ML estimates (not simulated directly)

At the ML-HSE level, interstitial H in MgCu2C3N6 (Pnma, no. 62) (remark: further charges may be stable) shows a donor level (+1/0) above E_v of 1.21 eV.

According to ML-HSE, a F-for-O substitution in ordered Mg0.5Zn0.5O (Pmc2_1, no. 26) (remark: further charges may be stable) has a donor level (+1/0) above E_v of 3.82 eV.

At the ML-DD-RSH-CAM level, a F-for-O substitution in Au2O(SeO3)2 (Pba2, no. 32) (remark: further charges may be stable) shows a donor level (+1/0) above E_v of 2.21 eV.

At the ML-HSE level, Hf on Tb's site in TbErK2Se4 (Cmm2) (remark: further charges may be stable; 4f levels left out) shows a donor level (+1/0) above E_v of 2.20 eV.

According to ML-HSE, Mg on Cu's site in Cu2SiTe3 (Cc) (remark: further charges may be stable) has a donor level (+1/0) above E_v of 0.83 eV.

According to ML-r2SCAN with HSE06 band edges, an Os-on-Ca antisite in RaCaOsO6 (P312, no. 149) (remark: further charges may be stable) has a donor level (+1/0) above E_v of 2.39 eV.

At the ML-HSE level, an O-site vacancy in RbTbO2 (R-3m, no. 166) (remark: further charges may be stable; 4f levels left out) shows a donor level (+1/0) above E_v of 4.25 eV.

At the ML-r2SCAN with HSE06 band edges level, O vacancy in GdSc3O6 (Ibca) (remark: further charges may be stable) shows a donor level (+1/0) above E_v of 4.13 eV.

According to ML-HSE, a Sb-for-Cd substitution in ordered Mg0.5Cd0.5Se (P-4m2, no. 115) (remark: further charges may be stable) has a donor level (+1/0) above E_v of 2.06 eV.

According to ML-HSE, interstitial H in KNbS5 (P2_1/c, no. 14) (remark: further charges may be stable) has a donor level (+1/0) above E_v of 0.68 eV.

At the ML-r2SCAN with HSE06 band edges level, a Nb-for-Zr substitution in Zr3O3N2 (Cm, no. 8) (remark: further charges may be stable) shows a donor level (+1/0) above E_v of 3.12 eV.

According to ML-DD-RSH-CAM, an O-site vacancy in C6H4KNO3 (P2_1/c, no. 14) (remark: further charges may be stable) has a donor level (+1/0) above E_v of 2.18 eV.